Surrogate-model predictions

BaSe (100) [Fm3̄m]/CaO₂ (001) [I4/mmm]
functional: ML-r2SCAN+rVV10
work of separation: 0.6 J/m²